# Approximate values from a learned model for known or invented materials (not simulated directly)

At the ML-DFT (r2SCAN) level, Ca23MgHf4O32 (space group Cmmm) (remark: without LO-TO splitting) shows a maximum zone-center phonon frequency (no LO-TO splitting) of 612 cm⁻¹.
According to ML-r²SCAN+rVV10, ordered LaI1.5Br1.5 (space group Cm) has a formation energy of -1.98 eV/atom.
According to ML-r²SCAN+rVV10, a (110) slab of PuPa3O8 (space group Pm-3m) has an E_surf of 1.55 J/m^2.
According to ML-DFT (r2SCAN), CaHfPdBa (space group P-3m1) has a plasma frequency of 2.37 eV.
At the ML-r²SCAN+rVV10 level, PtZnS4 (space group C2/c) shows an estimated electronic band gap of 0.92 eV.
According to ML-DFT (r2SCAN), the Ge_Co–Co_Ge double antisite in CoNd2Ge2 (space group C2/m) (charge: 0) has an energy cost of swapping two nearby atoms of 1.48 eV.
At the ML-DFT (r2SCAN) level, a (411) slab of Pd4Mg8Sr (space group I4/mmm) shows a WF of 3.41 eV.
At the ML-r²SCAN+rVV10 with HSE06 band edges level, the spinel MgSc2S4(100)/cubic AlAs(110) heterointerface shows a valence band offset of MgSc2S4 with respect to AlAs of -1.46 eV.
At the ML-DFT (r2SCAN) level, IrCaB4 (space group Pbam) shows a G of 167 GPa.
At the ML-DFT (r2SCAN) level, a (112) slab of SrSiP2O8 (space group C2/m) shows an E_surf of 0.78 J/m^2.
According to ML-hybrid DFT (HSE06), a (100) slab of Mg3Tb2SrSeO6 (space group Pnma) (from the bulk band edges) (remark: 4f levels left out) has a VBM depth below vacuum of 4.85 eV.
At the ML-hybrid DFT (HSE06) level, a (20-1) slab of C10H13N3O3 (space group P2_1) (from the bulk band edges) shows a VBM depth below vacuum of 6.02 eV.
At the ML-HSE06 + spin-orbit coupling level, AlAs/In0.625Ga0.375P, strained to Ge (110) (remark: this method failed a lab check) shows a conduction band offset of In0.625Ga0.375P with respect to AlAs of -0.04 eV.
At the ML-r²SCAN+rVV10 level, single-layer SnS supported on Ta2Se shows an unrelaxed work of separation W_sep of 0.34 J/m^2.
According to ML-DFT (r2SCAN), BaLaAlHfO6 (space group F-43m) has an effective hole mass of 1.76 m₀.
According to ML-r²SCAN with HSE06 band edges, Mo on the Ta site in ditantalum pentoxide (Ta2O5) (space group Cm) (remark: further charges may be stable) has an E(0/−) - E_VBM of 3.89 eV.